Surrogate-model predictions

According to ML-predicted r²SCAN+rVV10, I4/mmm Mn2Au(110) on Pm-3m MgAg(111) has an ideal work of separation of 2.08 J m⁻².
At the ML-predicted r²SCAN+rVV10 level, tetragonal Sn(110)/monoclinic Ga$_{4}$GeO$_{8}$(20$\bar{1}$) (remark: this method failed a lab check: work of separation) shows an ideal work of separation of 0.63 J m⁻².
At the ML-predicted r²SCAN+rVV10 level, TaB(111) (CrB type) with an Au(001) overlayer (remark: this method has passed no lab check, and failed one on pairs that react) shows an ideal work of separation of 3.3 J m⁻².
According to ML-predicted r²SCAN+rVV10, orthorhombic Zr$_{2}$Se(010)/orthorhombic Nb$_{3}$B$_{4}$(101) has an ideal work of separation of 3.91 J m⁻².
According to ML-predicted r²SCAN+rVV10, Pm-3m SrHg(100) on R-3m YOF(0001) (remark: this method failed a lab check: work of separation) has an ideal work of separation of 0.62 J m⁻².
At the ML-predicted r²SCAN+rVV10 level, cubic VIr$_{3}$(110)/cubic LaPt$_{2}$(111) shows an ideal work of separation of 4.11 J m⁻².
At the ML-predicted r²SCAN+rVV10 level, Pnnm PtGe2(010) on Pnma LaYO3(110) (remark: this method failed a lab check: work of separation) shows an ideal work of separation of 1.06 J m⁻².
According to ML-predicted r²SCAN+rVV10, hexagonal Pt$_{2}$Si$_{3}$(0001)/orthorhombic W$_{2}$C(101) has an ideal work of separation of 4.07 J m⁻².
According to ML-predicted r²SCAN+rVV10, tetragonal CrO$_{2}$(110)/TaN(11$\bar{2}$0) (P$\bar{6}$2m) has an ideal work of separation of 1.19 J m⁻².
At the ML-predicted r²SCAN+rVV10 level, P63/mmc Mo2GaC(0001) on P63mc AlN(10-10) (remark: this method failed a lab check: work of separation) shows an ideal work of separation of 2.84 J m⁻².
At the ML-predicted r²SCAN+rVV10 level, hexagonal MgTe(11$\bar{2}$0)/rhombohedral BiAlO$_{3}$(11$\bar{2}$0) shows an ideal work of separation of 0.99 J m⁻².
According to ML-predicted r²SCAN+rVV10, P42/mnm IrO2(100) on I4/mmm WSi2(001) has an ideal work of separation of 3.7 J m⁻².